- CdCl2SSn (space group Cmcm): ML-r2SCAN+rVV10 electron effective mass m* 0.55 mₑ
- As2O8SrZr (space group C2/m): ML-r2SCAN meta-GGA electron effective mass m* 1.05 mₑ
- ordered Cs0.5K1.5Se (space group P-4m2): ML-r2SCAN+rVV10 electron effective mass m* 0.34 mₑ
- Ba3Hf6O21SiSr4 (space group P1): ML-r2SCAN meta-GGA electron effective mass m* 0.76 mₑ
- ordered Ba0.25Sr1.75SbF (space group R3): ML-r2SCAN meta-GGA electron effective mass m* 0.51 mₑ
- GdO14ScTeTiZr3 (space group P4_2nm): ML-r2SCAN+rVV10 electron effective mass m* 2.28 mₑ
- F6MnNaPr (space group P-31c): ML-r2SCAN+U electron effective mass m* 0.61 mₑ
- Br5CoTl3 (space group I4/mcm): ML-r2SCAN+U+rVV10 electron effective mass m* 7.6 mₑ
- Au3P7Sn (space group P2_1/m): ML-r2SCAN meta-GGA electron effective mass m* 0.29 mₑ
- Mg3S4V (space group I4/mmm): ML-r2SCAN+rVV10 electron effective mass m* 1.05 mₑ
- FO4PSn2 (space group P-42_1m): ML-r2SCAN+rVV10 electron effective mass m* 0.84 mₑ
- O11Os4Y2 (space group C2/c): ML-r2SCAN meta-GGA electron effective mass m* 4.3 mₑ
- As2BeSi (space group P4_12_12): ML-r2SCAN, without spin-orbit coupling, over all directions electron effective mass m* 0.44 mₑ
- GeOTl2 (space group I-42d): ML-HSE06 with spin-orbit coupling where it matters, over all directions electron effective mass m* 0.227 mₑ
- AlBe2N4P (space group Pc): ML-r2SCAN meta-GGA electron effective mass m* 0.64 mₑ
- Na3O4Ta (space group C2/c): ML-r2SCAN+rVV10 electron effective mass m* 1.21 mₑ
- O8P2RbU (space group P-3m1): ML-r2SCAN+U electron effective mass m* 3.1 mₑ
- SrH2 (space group P63/mmc): ML-r2SCAN meta-GGA electron effective mass m* 0.53 mₑ
- Al2AsKO6 (space group C2/c): ML-r2SCAN meta-GGA electron effective mass m* 0.53 mₑ
- P24H26Br14N4Si (space group C2/m): ML-r2SCAN+rVV10 electron effective mass m* 2.20 mₑ
- C15H11BrF3PO2Te (space group P21): ML-r2SCAN+rVV10 electron effective mass m* 5.9 mₑ
- CrGdO6S (space group P-31c): ML-r2SCAN+U electron effective mass m* 6.4 mₑ
- ClGeH9Na2O11 (space group Pm): ML-r2SCAN+rVV10 electron effective mass m* 0.60 mₑ
- AgBiSe2 (space group Pnma): ML-r2SCAN+rVV10 electron effective mass m* 0.37 mₑ
- AgAuSe (space group Cmcm): ML-r2SCAN meta-GGA electron effective mass m* 0.31 mₑ
- Ca2Fe3HO22P6 (space group P-1): ML-r2SCAN+U electron effective mass m* 44 mₑ
- BaSr2CaS4 (space group P21/m): ML-r2SCAN+rVV10 electron effective mass m* 0.46 mₑ
- C20H18N4O4 (space group P-1): ML-r2SCAN+rVV10 electron effective mass m* 6.0 mₑ
- RbCO2F (space group P21/c): ML-r2SCAN meta-GGA electron effective mass m* 0.69 mₑ
- LaAl4Cd2Bi3Te14 (space group P-42m): ML-r2SCAN meta-GGA electron effective mass m* 0.45 mₑ
- B2FS4Sb (space group P3_2): ML-r2SCAN meta-GGA electron effective mass m* 1.04 mₑ
- MgO8Te3 (space group C2/c): ML-r2SCAN meta-GGA electron effective mass m* 0.84 mₑ